LiZnAsO4 in I-4 was studied in ML-r2SCAN+rVV10, where its energy of formation equals -1.76 eV per atom. La1 O6 Ta1 Ti1 in Cm was studied in ML-r2SCANh, where its electronic permittivity equals 4.45. Within ML-r2SCAN, quasi-harmonic to first order, MnRhSi in Pnma is found to have a mean linear thermal expansion at 300 K by r2SCAN of 10.0 10⁻⁶/K. Within ML-r2SCAN, La1 Ni2 Pt1 in I-42m is found to have a shear modulus of 35.9 GPa. Within an ML model of the study of adsorption in HSE06+D4 (starting from r2SCAN+rVV10's structures), the In1 Mg1(111) surface in Pm-3m is found to have an adsorption energy of H by HSE06+D4 of 0.10 eV. Within ML-r2SCAN, LiAgAs6Se8O8 in P-1 is found to have a bulk modulus of 14.5 GPa. Within ML-r2SCAN and r2SCAN+rVV10, Rh1 Se3 Sm1 in Pnma is found to have a static permittivity of 23.0. the NiSi2(111)–ML ZrNCl interface was studied in ML-r2SCAN+rVV10 with HSE06 band edges (remark: this method failed a lab check), where its electron barrier equals 0.25 eV.